Machine-learning estimates, not calculations

P42/mnm V8N(100) on Fd-3m Ti2C(100) by surrogate r2SCAN+rVV10 -> work of separation 4.36 J/m²
Cu2ZnSiS4(010) on ZnAl2S4(111) by surrogate r2SCAN+rVV10 -> work of separation 0.89 J/m²
SrPd5(0001) on CaI2(0001) by surrogate r2SCAN+rVV10 (remark: this method failed a lab check: work of separation) -> work of separation 0.61 J/m²
Ni3Sn4(100) on HfC(100) by surrogate r2SCAN+rVV10 -> work of separation 2.58 J/m²
Rh(111) on Po(100) by surrogate r2SCAN+rVV10 -> work of separation 2.27 J/m²
Co2MnSn(111) on TaB(111) by surrogate r2SCAN+rVV10 -> work of separation 4.83 J/m²
Tm(0001) on Ti2Se(110) by surrogate r2SCAN+rVV10 -> work of separation 2.86 J/m²
P4/mmm FeNi(001) on C2/m Al2O3(100) by surrogate r2SCAN+rVV10 (remark: this method failed a lab check: work of separation) -> work of separation 0.93 J/m²
Fm-3m ScS(100) on P63/mcm Ta5N6(0001) by surrogate r2SCAN+rVV10 -> work of separation 1.39 J/m²
P63/mmc ZrNi3(10-11) on P213 RhSi(110) by surrogate r2SCAN+rVV10 -> work of separation 4.19 J/m²
MgPSe3(0001) on SnF3(111) by surrogate r2SCAN+rVV10 -> work of separation 0.16 J/m²
AuSn(10-10) on Ti3InN(100) by surrogate r2SCAN+rVV10 -> work of separation 2.29 J/m²